Neural-network predictions for possibly hypothetical materials.

Compound & Symmetry & Case & Method & Remark & Result \\
\hline
P6₃/mmc Cr₂AlC(0001) deposited on F4̄3m BN(110) & - & - & ML-r2SCAN+rVV10 & this method failed a lab check & W_sep 3.19 J m⁻² \\
amorphous SiO2/HfO2 with an oxide layer of 75% Mo and 25% Ca & - & - & ML-DFT-r2SCAN & a learned potential made the glass; this method failed a lab check; the HfO2 is largely crystalline & V_th shift -0.419 V \\
BaGeMgS₄ & Ama2, orthorhombic & (100) slab & ML-r2SCAN+rVV10 & - & E_vac − E_VBM 5.45 eV \\
a-Pb₉₀Si₁₀ & - & - & ML-r2SCAN+rVV10 & a learned potential made the glass & formation energy per atom (E_form) 0.03 eV per atom \\
PbZrₓTi₁₋ₓO₃ (x = 0.5)/BaSnO₃ interface, strained to BaTiO₃ (001) & - & - & an ML model of a dielectric-dependent hybrid+SOC & this method failed a lab check & conduction band offset ΔE_c (positive if lower in PbZr₀.₅Ti₀.₅O₃) -1.15 eV \\
Mg2Zn3Cd3S8 & R3m & at 300 K & ML-r2SCAN+rVV10 & - & κ_L (isotopically pure) 7.8 W m⁻¹ K⁻¹ \\
FePtSe₅Sr₂ & P2₁, monoclinic & - & ML-DFT-HSE06 & - & predicted E_gap 1.33 eV \\
ordered Mg₂.₂₅Zn₀.₇₅Ir & Pm3̄n, cubic & (111) slab & ML-DFT-r2SCAN & - & E_surf 1.22 J m⁻² \\
AlF₁₁HfPbV₂ & Imm2, orthorhombic & - & ML-r2SCAN+U & - & formation energy -3.34 eV per atom \\
melt-quenched amorphous Sc₂O₃–TiO₂–HfO₂ (31.6 mol% Sc₂O₃, 40.8 mol% TiO₂, 27.6 mol% HfO₂) & - & - & ML-r2SCAN with HSE06's shift & a learned potential made the glass; this method failed a lab check & predicted E_Tauc 4.39 eV \\
Au₇MgSr₂ & P4̄m2, tetragonal & (114) slab & ML-r2SCAN+rVV10 & - & work function 3.77 eV \\
HgₓMg₁₋ₓSe (x = 0.0625)/InP interface, strained to GaAs (001) & - & - & ML-HSE06+SOC & this method failed a lab check & conduction band offset ΔE_c (positive if lower in Hg₀.₀₆₂₅Mg₀.₉₃₇₅Se) -0.42 eV \\
interface between Ga(010) and ZnO(101̄0) & - & - & ML-r2SCAN+rVV10 & this method failed a lab check & W_sep 1.42 J m⁻² \\
AsGa₂Nb₃Ru₃ & I4/mmm, tetragonal & - & ML-DFT-r2SCAN & - & electron-phonon resistivity at 300 K 46.2 μΩ-cm \\
amorphous SiO₂/HfO₂ gate stack with 50% Gd–50% Sr oxide dipole layer & - & - & ML-DFT-r2SCAN & a learned potential made the glass; this method failed a lab check; the HfO2 is largely crystalline & V_th shift -0.859 V \\
1L-arsenene on a Ni(111) electrode & - & - & ML-r2SCAN+rVV10 & - & unrelaxed separation energy per unit area 1.70 J m⁻² \\
SrBiO2Br & Cmcm & (010) surface, from the bulk band edges & ML-DFT-HSE06 & - & E_vac − E_VBM 6.82 eV \\
Cd₂F₆V & P4₂/mnm, tetragonal & (001) slab, from the bulk band edges & ML-r2SCAN+U & - & E_vac − E_VBM 4.29 eV \\
Ca4Np8O15 & P-1 & (001) surface & ML-DFT-r2SCAN & - & work function 2.49 eV \\
bilayer of CuI & - & - & ML-r2SCAN+rVV10 & this method failed a lab check & work of separation W_sep 0.255 J m⁻² \\
melt-quenched amorphous SiO₂–TiO₂–WO₃–SnO₂ (43 mol% SiO₂, 22 mol% TiO₂, 20 mol% WO₃, 15 mol% SnO₂) & - & - & ML-DFT-r2SCAN & a learned potential made the glass & zero-frequency dielectric constant 8.0 \\
CoHfSi₃ & Cmmm, orthorhombic & neutral Si vacancy, Si-rich conditions & ML-DFT-r2SCAN & - & formation energy 1.94 eV \\
ErPSe4 & I41/acd & P migration by the vacancy mechanism, charge: 1, path: the easiest & ML-r2SCAN on a learned potential's paths & - & diffusion barrier 1.15 eV \\
AgMg₂Na₇O₁₂Te₂ & C2, monoclinic & - & ML-DFT-r2SCAN & - & conduction-band effective mass 0.45 m_0 \\
B₁₁Rh₂Zr₄ & R3̄m, rhombohedral & (0001) slab & ML-DFT-r2SCAN & - & work function 4.57 eV \\
Br₈Co₃Cr₃Cs₂F₁₂ & R3̄, rhombohedral & - & ML-r2SCAN+U+rVV10 & - & predicted E_gap 0.95 eV \\
amorphous SiO2/HfO2 with an oxide layer of 75% Sn and 25% Sm & - & - & ML-DFT-r2SCAN & a learned potential made the glass; this method failed a lab check; the HfO2 is largely crystalline & V_th shift -0.137 V \\
melt-quenched amorphous S₄₇Se₃₀Si₂₃ & - & - & ML-r2SCAN+rVV10 & a learned potential made the glass & E 10.8 GPa \\
Li3Gd3Ti2GeIr3O18 & P1 & - & ML-DFT-r2SCAN & - & formation energy -2.42 eV per atom \\
ordered Mg₀.₅Hg₀.₅S & P3m1, trigonal & Hg-on-Mg antisite, in the growth regime where the defect forms most readily & ML-r2SCAN+rVV10 with HSE06 band edges & further charges may be stable & formation energy with the Fermi level at midgap -0.01 eV \\
Bi2Co4Se7 & R-3m & - & ML-r2SCAN+D4 & - & rigidity modulus 27.4 GPa \\
Fr₅Nb₅S₁₂Se₈Tl₁₀ & I4̄2m, tetragonal & - & ML-r2SCAN+rVV10 & - & valence-band hole effective mass 2.35 m_0 \\